ML-r²SCAN gives an Au₃Fe electrode on a-ZrO₂ (remark: a learned potential made the glass) a work of separation W_sep without relaxation of 0.85 J m-2.
ML-r²SCAN+rVV10 gives BaRhSb [P21/m] an incompressibility of 43.0 GPa.
an ML model of a learned potential gives glassy Ge₂₇As₂₀Te₅₃ a mass density of 5.19 g/cm^3.
ML-r²SCAN predicts that a CsSc₂CeSe₂(001) slab [P4/mmm, no. 123] has a specific surface energy of 0.22 J m-2.
ML-r²SCAN gives W3MoAl [C2/m] an electron-phonon resistivity at 300 K of 34.3 μΩ cm.
ML-HSE06 with spin–orbit coupling predicts that the InₓGa₁₋ₓAs (x = 0.75)/ZnSe heterojunction, strained to GaP (110) (remark: this method failed a lab check) has a conduction-band edge of ZnSe above that of In₀.₇₅Ga₀.₂₅As of 0.79 eV.
ML-r²SCAN+rVV10 with HSE06 band edges predicts that LiNbO₂(0001) covered by Ag(111) (remark: this method failed a lab check) has an electron barrier height of 2.31 eV.
ML-HSE predicts that a BaPb₂HgF₈(111) slab [Pmmm, no. 47] (from the bulk band edges) has an ionization potential of 7.44 eV.